- HfRh3 on InP(110): ML-r2SCAN interfacial energy γ 0.00 J m⁻²